InAs0.9375Sb0.0625/In0.0625Al0.3125Ga0.625Sb on In0.125Al0.875Sb(110) was studied in ML-HSE06+SOC (remark: this method failed a lab check), where its barrier height for holes going from InAs0.9375Sb0.0625 to In0.0625Al0.3125Ga0.625Sb equals -0.37 eV.
the junction between AlSb0.5As0.5 and GaAs0.625P0.3125Sb0.0625 (substrate: GaP(110)) was studied in ML-HSE06+SOC (remark: this method failed a lab check), where its barrier height for holes going from AlAs0.5Sb0.5 to GaAs0.625P0.3125Sb0.0625 equals 0.26 eV.
Hg0.5625Cd0.4375Se/Hg0.5Cd0.5Se on Zn0.125Cd0.875Se(001) was studied in ML-HSE06+SOC (remark: this method failed a lab check), where its barrier height for holes going from Hg0.5625Cd0.4375Se to Hg0.5Cd0.5Se equals 0.04 eV.
In0.5Ga0.5P/AlP0.375Sb0.625 on In0.25Ga0.75As(110) was studied in ML-HSE06+SOC (remark: this method failed a lab check), where its barrier height for holes going from In0.5Ga0.5P to AlP0.375Sb0.625 equals -0.59 eV.
Within ML-HSE06+SOC, the junction between In0.125Ga0.875As0.8125P0.1875 and AlSb0.3125As0.6875 (substrate: In0.25Ga0.75As(001)) (remark: this method failed a lab check) is found to have a barrier height for holes going from In0.125Ga0.875As0.8125P0.1875 to AlAs0.6875Sb0.3125 of 0.07 eV.
Al0.1875Ga0.8125As0.3125P0.6875/GaAs on In0.0625Al0.9375P(001) was studied in ML-HSE06+SOC (remark: this method failed a lab check), where its barrier height for holes going from Al0.1875Ga0.8125As0.3125P0.6875 to GaAs equals -0.57 eV.
Within ML-HSE06+SOC, Al0.125Ga0.875N/Mg0.1875Zn0.8125O on GaN(10−10) (remark: this method failed a lab check) is found to have a barrier height for holes going from Al0.125Ga0.875N to Mg0.1875Zn0.8125O of 0.02 eV.
In0.75Al0.25As0.5625P0.4375/In0.5Al0.5As on GaAs(001) was studied in ML-HSE06+SOC (remark: this method failed a lab check), where its barrier height for holes going from In0.75Al0.25As0.5625P0.4375 to In0.5Al0.5As equals -0.02 eV.
Within ML-HSE06+SOC, the junction between InP and Al0.25Ga0.75As0.5Sb0.5 (substrate: InP(001)) (remark: this method failed a lab check) is found to have a barrier height for holes going from InP to Al0.25Ga0.75As0.5Sb0.5 of -0.72 eV.
Within ML-HSE06+SOC, the junction between GaSb0.25As0.75 and Ga0.875Al0.125Sb (substrate: GaSb(001)) (remark: this method failed a lab check) is found to have a barrier height for holes going from GaAs0.75Sb0.25 to Al0.125Ga0.875Sb of -0.06 eV.
Within ML-HSE06+SOC, Ge/Si0.78125Ge0.21875 on Si0.875Ge0.125(001) (remark: this method failed a lab check) is found to have a barrier height for holes going from Ge to Si0.78125Ge0.21875 of 0.84 eV.
Within ML-HSE06+SOC, the junction between Ga0.875In0.125As and Ga0.8125In0.1875P (substrate: In0.0625Ga0.9375As(001)) (remark: this method failed a lab check) is found to have a barrier height for holes going from In0.125Ga0.875As to In0.1875Ga0.8125P of 0.35 eV.
Within ML-HSE06+SOC, the junction between Ga0.875In0.125As and Zn0.625Cd0.375S0.5Se0.5 (substrate: GaAs(001)) (remark: this method failed a lab check) is found to have a barrier height for holes going from In0.125Ga0.875As to Zn0.625Cd0.375S0.5Se0.5 of 1.15 eV.
GaAs0.625P0.375/Al0.1875Ga0.8125As0.125P0.875 on GaAs0.1875P0.8125(001) was studied in ML-HSE06+SOC (remark: this method failed a lab check), where its barrier height for holes going from GaAs0.625P0.375 to Al0.1875Ga0.8125As0.125P0.875 equals 0.48 eV.
Within ML-HSE06+SOC, In0.5625Ga0.4375As/Al0.75Ga0.25As0.5Sb0.5 on InP(001) (remark: this method failed a lab check) is found to have a barrier height for holes going from In0.5625Ga0.4375As to Al0.75Ga0.25As0.5Sb0.5 of -0.05 eV.
Within ML-HSE06+SOC, the junction between ZnTe0.375S0.625 and GaP0.5As0.5 (substrate: GaAs(001)) (remark: this method failed a lab check) is found to have a barrier height for holes going from ZnS0.625Te0.375 to GaAs0.5P0.5 of -0.30 eV.